crystal, space group, functional, result
Pt(111)/ML PdS2 contact, -, ML-r2SCAN+rVV10, rigid work of separation 1.49 J/m^2
Bi2O7W, "Pc, #7", ML-r2SCAN, K_0 76 GPa